Rough figures, taken from calculations and perturbed at random.

For S on C's site next to a vacancy of C in 4H-SiC (P63mc), the (+/2+) double donor level above the valence band expected from approximate r2SCAN meta-GGA is about 0.70 eV.
In this work, the (0/2+) transition level above the valence band for the tin–fluorine complex (Sn(Ga)–F(O)) in indium gallium zinc oxide (InGaZnO4) (P2/m, an ordered alloy) at the approximate PBE0 level is 3.2 eV.
Going by approximate r2SCAN meta-GGA, the interfacial segregation energy relative to bulk Si0.5Ge0.5 for selenium occupying Ge or Si lattice sites at the interface of Si0.5Ge0.5 on (001)-oriented silicon (0.84×10¹⁴ per cm²) (remark: the alloy is an ordered stand-in) should be about -0.09 eV.
Going by approximate r2SCAN meta-GGA, the (3-/2-) triple acceptor level above the valence band for the magnesium–lithium complex (Mg(Ga)–Li(Ga)) in hexagonal gallium mononitride should be about 1.0 eV.
The approximate HSE06 hybrid DFT functional places the binding energy Eb for neutral pair from neutral constituents (positive if bound) for the copper–calcium complex (Cu(i)–Ca(Hf)) in monoclinic hafnium(IV) oxide (remark: the host may rearrange around Ca_Hf(0)) at 6.63 eV.
For a BaZrxTi1−xO3 (x = 0.25)/SrZrxHf1−xO3 (x = 0.75) heterostructure grown on BaZr0.25Ti0.75O3(001) (remark: this method failed a lab check: barrier for electrons), the conduction band step from the first layer to the second layer expected from approximate dielectric-dependent hybrid+SOC is about 1.7 eV.
If you need the interfacial segregation energy relative to bulk GaAs for Bi substituting for As at the In0.25Ga0.75As/GaAs(001) heterointerface (0.78×10¹⁴ per cm²), approximate r2SCAN meta-GGA gives -0.08 eV.
In this work, the metastable (6+/7+) transition level below the conduction band for the hydrogen–carbon complex (H(i)–C(O)) in monoclinic zirconium(IV) oxide (P21/c) (remark: C_O–H_i(+7) may not be converged) at the approximate HSE06 hybrid DFT level is 2.2 eV.
Using approximate r2SCAN meta-GGA, we find that the interfacial segregation energy relative to bulk In0.5Al0.5As for the Be-for-Al or Be-for-In substitution at the heterointerface of In0.5Al0.5As on (001)-oriented InP (1.43×10¹⁴ per cm²) is about 0.0 eV.
The predicted segregation energy relative to the bulk for the Se_Si defect coordinated to 2 Ti and 3 Si at site 2 in plane 2 of Si/a-Ti0.50Si0.50 junction sample 14, using approximate r²SCAN (VASP, relaxed, k points: 4), is about -1.47 eV.
This section concerns the Sc-for-Al or Sc-for-Ga substitution at the heterointerface of AlN on (0001)-oriented GaN (2.85×10¹⁴ per cm²), whose interfacial segregation energy relative to bulk GaN in approximate r2SCAN meta-GGA is -0.12 eV.
What does approximate r2SCAN meta-GGA give for the binding energy Eb for (Ge(Al)–V(O))^0 from Ge(Al)^0 + V(O)^0 (positive if bound) of the vacancy–germanium complex (V(O)–Ge(Al)) in α-aluminum(III) oxide (R-3c) (remark: Ge_Al–v_O can rearrange into a lower defect)? 2.39 eV.
Next is P migration by the vacancy mechanism in SiC (F-43m, 3C, on Si's site, paired with a vacancy of Si, charge 0, unpaired electrons: 1), where approximate r2SCAN meta-GGA puts the maximum saddle-point energy of jumps in which the solute moves at 4.48 eV.
The value we adopt for the approximate r2SCAN meta-GGA dopant energy in bulk In0.5Al0.5P relative to bulk In0.5Ga0.5P of F_i at the In0.5Al0.5P/In0.5Ga0.5P(001) heterointerface (1.55×10¹⁴ per cm²) is about -0.59 eV.
We consider a Pm-3m ZrRh3 (111) contact on P63/mmc MoS2 (0001) (remark: this method failed a lab check: a barrier's change between two metals on one substrate), for which the approximate r²SCAN+rVV10 with HSE06 band edges electron injection barrier is about 0.20 eV.
Approximate r²SCAN with hybrid band edges conduction-edge offset (insulator relative to the semiconductor) for the Ga0.6Hf0.4O1.7/4H-SiC interface (remark: a learned potential made the glass; this method failed a lab check: barrier for electrons): -0.58 eV.
The entry for B_Ge at the a-Ti0.50(Si,Ge)0.50/Si0.5Ge0.5 contact (plane 4, site 3, 2 Ge + 2 Si neighbours, sample 1) records the approximate HSE06+SOC segregation energy relative to the bulk as -0.34 eV.
What does approximate r²SCAN+rVV10 give for the separation work of a film of Pnma YAlO3 (110) on R-3c InF3 (0001)? about 1.31 J m⁻².
